Estimated by a model fitted to DFT

orthorhombic YF3, interstitially diffusing Ta with charge +3 by ML-r2SCAN → long-range migration barrier 1.91 eV
bixbyite Sc2O3, B in interstitial configuration [+1] by ML-r2SCAN → long-range migration barrier 1.76 eV
zinc-blende GaP, Au(i) with charge +1 by ML-predicted r2SCAN → migration barrier 0.54 eV
Rh in Fm-3m, Sb hopping via vacancies, fcc, on Rh's site, paired with a vacancy of Rh by ML-estimated r2SCAN → migration barrier 1.78 eV
garnet Y3Al5O12, Ga(O) diffusing via V(O) with charge +1 by ML-estimated r2SCAN → long-range migration barrier 2.65 eV
SiGe, ordered as zinc blende (the real alloy is random), Mg on interstitial sites in the 0 charge state by ML-HSE06 → long-range migration barrier 1.36 eV
rutile SnO2, +3 state of Re(i) by ML-HSE06 → long-range migration barrier 1.99 eV
MoS2 in P63/mmc, interstitial nickel diffusion, bulk 2H, charge +2 by ML-HSE06 → migration energy 0.97 eV
θ-Al2O3, Cd_Al + V_Al complex with charge -4 by ML-predicted r2SCAN → migration barrier 2.38 eV
ZnS in F-43m, Si migration by the interstitial mechanism, zinc-blende, charge 0 by surrogate r2SCAN → migration barrier 0.82 eV
CaF2, Zr_int in the 0 charge state, fluorite-type by surrogate r2SCAN → migration energy 1.17 eV
β-Ga2O3, Ni substituting Ga and migrating via a Ga vacancy, q = -2 by surrogate HSE06 → rate-limiting migration barrier 2.36 eV
rhombohedral YOF, Fe_i carrying total charge +2 by ML-r2SCAN → energy barrier for diffusion (excluding formation) 2.26 eV
GeO2 in P3121, Lu interstitial [+1], α-quartz by estimated HSE06 → hopping barrier for long-range diffusion 1.47 eV
WS2 in P63/mmc, interstitial Sb atom, q = +3, bulk 2H by ML-estimated r2SCAN → migration barrier 1.5 eV
TaC in Fm-3m, Sn migration by the vacancy mechanism, rock-salt, on Ta's site, paired with a vacancy of Ta by ML-r2SCAN → activation energy for migration 4.74 eV
GaAs, Co interstitial, q = +2, zinc-blende by ML-estimated r2SCAN → migration barrier 0.5 eV
TiO2 in I41/amd, interstitial F diffusion, anatase, charge -1 by ML-estimated r2SCAN → migration barrier 0.61 eV
germanium, Re_Ge–V_Ge pair in the -2 charge state by ML-predicted HSE06 → migration energy 1.46 eV
β-Si3N4, interstitial Hf, q = 0 by ML-predicted r2SCAN → diffusion barrier 0.68 eV
ZrSiO4, Be atom at an interstitial site in charge state +2, zircon-type by ML-estimated r2SCAN → activation energy for migration 0.41 eV
wurtzite ZnO, 0 state of Ni_int by surrogate r2SCAN → energy barrier for diffusion (excluding formation) 0.74 eV
ZnSe in F-43m, Hf migration by the vacancy mechanism, zinc-blende, on Zn's site, paired with a vacancy of Zn, charge 0 by ML-predicted HSE06 → migration barrier 1.68 eV
bixbyite Y2O3, Mn_int(0) by ML-estimated r2SCAN → migration barrier 0.66 eV